{"formula": "GeHPO3", "sg": "Cc", "xc": "ML-HSE06", "clamped-ion dielectric permittivity ε(∞)": 3.0}
{"formula": "C3S3F3", "sg": "R-3", "xc": "ML-r2SCAN", "ε∞ (r2SCAN)": 2.9}
{"formula": "NaGeAs", "sg": "P63mc", "xc": "ML-r2SCAN", "ε∞ (r2SCAN)": 10}
{"formula": "NH4PbF3", "sg": "R3c", "xc": "ML-HSE06", "clamped-ion dielectric permittivity ε(∞)": 2.7}
{"formula": "AgHoF4", "sg": "P4/nbm", "xc": "ML-r²SCAN0", "clamped-ion dielectric permittivity ε(∞)": 2.5}
{"formula": "Sb8Si15CS48", "sg": "P1", "xc": "ML-r2SCAN", "ε∞ (r2SCAN)": 5.7}
{"formula": "CrAsSe", "sg": "Pca21", "xc": "ML-r2SCAN", "ε∞ (r2SCAN)": 15}
{"formula": "Ca4AlNbO8", "sg": "P21/c", "xc": "ML-HSE06", "clamped-ion dielectric permittivity ε(∞)": 3.6}
{"formula": "Na2Mg2Al(NO4)3", "sg": "Iba2", "xc": "ML-r2SCAN", "clamped-ion dielectric permittivity ε(∞)": 2.4}
{"formula": "Co2GaF7", "sg": "P21/c", "xc": "ML-HSE06", "clamped-ion dielectric permittivity ε(∞)": 2.3}
{"formula": "Y2TeSe2", "sg": "R-3m", "xc": "ML-r2SCAN", "ε∞ (r2SCAN)": 6.8}
{"formula": "Bi2OS2", "sg": "Ibam", "xc": "ML-HSE06", "clamped-ion dielectric permittivity ε(∞)": 10}
{"formula": "RbInBr3", "sg": "P-3", "xc": "ML-HSEsol", "clamped-ion dielectric permittivity ε(∞)": 3.3}
{"formula": "Hf2Ti2InGe2BiO16", "sg": "C2/m", "xc": "ML-HSE06", "clamped-ion dielectric permittivity ε(∞)": 4.7}
{"formula": "MgTiP2O8", "sg": "Cmm2", "xc": "ML-r2SCAN", "ε∞ (r2SCAN)": 3.5}
{"formula": "Ac4Zr3O12", "sg": "P-1", "xc": "ML-r2SCAN", "clamped-ion dielectric permittivity ε(∞)": 4.2}
{"formula": "HfTi2N4", "sg": "P63mc", "xc": "ML-r2SCAN", "ε∞ (r2SCAN)": 13}
{"formula": "B2Ti2O7", "sg": "Fd-3m", "xc": "ML-HSE06, on the structure from r²SCAN", "optical dielectric constant ε∞ calculated with HSE06": 5.1}
{"formula": "NaTlO", "sg": "C2/m", "xc": "ML-HSE06", "clamped-ion dielectric permittivity ε(∞)": 5.3}
{"formula": "FrAgHfSe2S", "sg": "Pnma", "xc": "ML-r2SCAN", "ε∞ (r2SCAN)": 6.7}
{"formula": "CaNb2O6", "sg": "P21/c", "xc": "ML-r2SCAN", "ε∞ (r2SCAN)": 4.8}
{"formula": "(C2H6)(CH4)(HCl)2(SiBrF2)", "sg": "P1", "xc": "ML-r2SCAN", "ε∞ (r2SCAN)": 2.3}
{"formula": "SrCa3O4", "sg": "Pm-3m", "xc": "ML-HSE06", "clamped-ion dielectric permittivity ε(∞)": 3.4}
{"formula": "Ba2ZrSe4", "sg": "I4/mmm", "xc": "ML-r²SCAN and r²SCAN+rVV10", "clamped-ion dielectric permittivity ε(∞)": 7.6}
{"formula": "CdTi3Cl7", "sg": "R3", "xc": "ML-r²SCANh", "clamped-ion dielectric permittivity ε(∞)": 4.3}
{"formula": "Li2Cu3Ag4W6O24", "sg": "P1", "xc": "ML-HSE06", "clamped-ion dielectric permittivity ε(∞)": 4.4}
{"formula": "MgBi5O7F3", "sg": "Cmc21", "xc": "ML-HSE06", "clamped-ion dielectric permittivity ε(∞)": 4.4}
{"formula": "Ni2UO2(PO4)2", "sg": "C2/m", "xc": "ML-HSE06", "clamped-ion dielectric permittivity ε(∞)": 3.4}
{"formula": "HgAl2Te4", "sg": "I-4", "xc": "ML-HSE06", "clamped-ion dielectric permittivity ε(∞)": 7.9}
{"formula": "Co2CrOsO6", "sg": "P-1", "xc": "ML-r²SCAN+U+rVV10 and HSE06", "clamped-ion dielectric permittivity ε(∞)": 6.5}
{"formula": "MgAu2O4", "sg": "I41/a", "xc": "ML-HSE06", "clamped-ion dielectric permittivity ε(∞)": 6.0}
{"formula": "LiFe3BMoO9", "sg": "P4/mmm", "xc": "ML-HSE06", "clamped-ion dielectric permittivity ε(∞)": 5.4}